Calculated results with some random noise added

Compound  Symmetry  Case  Theory  Remark  Result
ferroelectric orthorhombic hafnium oxide  -  Sr(Hf)–Ti(Hf) pair  approximate hybrid DFT (HSE06)  the host may rearrange around Sr_Hf–Ti_Hf(+1); the host may rearrange around Sr_Hf(+1)  E_b (Sr(Hf) (q = +1) + Ti(Hf) (q = 0) → (Sr(Hf)–Ti(Hf)) (q = +1), positive means attraction) 0.75 eV
4H-SiC  P63mc  vanadium (V, which isn't a vacancy) on Si's site next to a vacancy of C  approximate hybrid DFT (HSE06)  -  E_b (vanadium(Si) (q = 0) + V(C) (q = 0) → (vanadium(Si)–V(C)) (q = 0), positive means attraction) 2.53 eV
diamond (carbon)  -  B(C)–Si(C) pair  approximate hybrid DFT (HSE06)  -  E_b (B(C) (q = -1) + Si(C) (q = 0) + h⁺ → (B(C)–Si(C)) (q = 0), positive means attraction) 0.53 eV
magnesium oxide  -  N(O)–V(O) pair  approximate hybrid DFT (HSE06)  -  E_b (N(O) (q = -1) + V(O) (q = +2) → (N(O)–V(O)) (q = +1), positive means attraction) 1.05 eV
corundum alumina  -  diffusion of interstitial C, 2- charge state  approximate DFT (r2SCAN)  -  migration barrier for 3D percolation 2.33 eV
HfZrO4  Pc  Al on Zr's site next to Si on Hf's site, an ordered alloy  approximate hybrid DFT (HSE06)  the host may rearrange around Al_Zr–Si_Hf(+1)  E_b (Al(Zr) (q = 0) + Si(Hf) (q = +1) → (Al(Zr)–Si(Hf)) (q = +1), positive means attraction) 0.81 eV
gallium phosphide  -  diffusion of interstitial As, 1- charge state  approximate DFT (r2SCAN)  -  migration barrier for 3D percolation 0.93 eV
monoclinic IGZO  P2/m  Sn(In)–V(Ga) pair, alloy in an ordered configuration  approximate hybrid DFT (HSE06)  the host may rearrange around Sn_In–v_Ga(+1)  (1+/1-) defect level above the top of the valence band 1.01 eV
monoclinic zirconia  -  Ge(Zr)–Hf(Zr) pair  approximate hybrid DFT (HSE06)  -  E_b (Ge(Zr) (q = 0) + Hf(Zr) (q = 0) → (Ge(Zr)–Hf(Zr)) (q = 0), positive means attraction) -0.12 eV
aluminum nitride  -  S(N)–Zr(Al) pair  approximate hybrid DFT (HSE06)  -  E_b (neutral defects, positive means attraction) 1.14 eV
indium phosphide  -  N(P)–V(P) pair  approximate hybrid DFT (HSE06)  -  (3+/1+) defect level below the bottom of the conduction band 0.79 eV
gallium nitride  -  Ca(Ga)–Li(Ga) pair  approximate hybrid DFT (HSE06)  -  E_b (Ca(Ga) (q = -1) + Li(Ga) (q = -2) → (Ca(Ga)–Li(Ga)) (q = -3), positive means attraction) -0.83 eV
silicon  -  V(Si)–F(i) pair  approximate hybrid DFT (HSE06)  -  E_b (V(Si) (q = -1) + F(i) (q = +1) → (V(Si)–F(i)) (q = 0), positive means attraction) 2.36 eV
zinc oxide  -  F(O)–Ga(Zn) pair  approximate hybrid DFT (HSE06)  -  E_b (F(O) (q = +1) + Ga(Zn) (q = +1) → (F(O)–Ga(Zn)) (q = +2), positive means attraction) -0.67 eV
rutile titanium dioxide  -  migration of the W(Ti)–V(Ti) pair, 2- charge state  approximate DFT (r2SCAN)  -  E_mig along [0 0 1] 2.2 eV
α-quartz germanium dioxide  P3121  P(Ge)–V(O) pair  approximate hybrid DFT (HSE06)  P_Ge–v_O(0) is lower with its parts further apart  E_b (P(Ge) (q = +1) + V(O) (q = 0) + e⁻ → (P(Ge)–V(O)) (q = 0), positive means attraction) -0.02 eV
cubic yttrium oxide  Ia-3  Hf(Y)–N(O) pair  approximate hybrid DFT (HSE06)  -  E_b (Hf(Y) (q = 0) + N(O) (q = -1) → (Hf(Y)–N(O)) (q = -1), positive means attraction) 0.81 eV